GaLaGe (P3m1) by ML-DFT (r2SCAN) => plasma frequency 2.05 eV